Approximate values from a learned model for possibly hypothetical materials (not calculations)

According to ML-r2SCAN, Ag4 Au2 Y1(101) (I4/mmm, #139) has a surface energy of 1.00 J m⁻².